| Formula | Space group | System | Functional | Remark | Result |
|---|---|---|---|---|---|
| orthorhombic Al2CoN4Si | Cmc2_1, #36 | - | ML-DFT-r2SCAN | - | rigidity modulus 112 GPa |
| orthorhombic Fe4La4Nb5Pd3Sn21 | Ama2, #40 | - | ML-DFT-r2SCAN | - | formation enthalpy -0.35 eV per atom |
| monoclinic Sm-Co-Be compound Sm4Co3Be5 | P2_1/m, #11 | (20-3) surface plane | ML-DFT-r2SCAN | - | surface energy σ 1.21 J/m^2 |
| triclinic BF3KO | P-1, #2 | - | ML-r2SCAN+rVV10 | - | hole effective mass 25.7 m_0 |
| In0.125Al0.375Ga0.5N/In0.125Ga0.875N heterojunction, pseudomorphic on AlN(0001) | - | - | ML-HSE06 with spin–orbit coupling | this method failed a lab check | band offset VBM(In0.125Al0.375Ga0.5N) − VBM(In0.125Ga0.875N) -0.30 eV |
| monoclinic Na2Cr2PaS6 (sodium chromium protactinium sulfide) | C2/m, #12 | - | ML-DFT-PBEsol | - | bulk modulus K 48.9 GPa |
| bilayer SiTe2 | - | - | ML-r2SCAN+rVV10 | this method failed a lab check | separation energy per unit area 0.296 J/m^2 |
| cubic Ca3GeO | Pm-3m, #221 | (211) surface plane | ML-DFT-PBEsol | - | surface energy σ 1.07 J/m^2 |
| triclinic Bi6MgNb4O20 | P-1, #2 | - | ML-DFT-r2SCAN | - | average electron effective mass 1.57 m_0 |
| hexagonal NbN(10-11) on hexagonal Ti2AlC(0001), lattice match 2 | - | - | ML-r2SCAN+rVV10 | this method failed a lab check | work of separation per unit area 4.18 J/m^2 |
| tetragonal Ce4O7S3Si2 | I4_1/amd, #141 | (100) surface plane | ML-DFT-r2SCAN | - | surface energy σ 0.85 J/m^2 |
| monoclinic In2S3 (indium sulfide) | P2_1/m, #11 | (001) surface plane, from the bulk band edges | ML-r2SCAN+rVV10 | - | ionization potential (IP) 6.80 eV |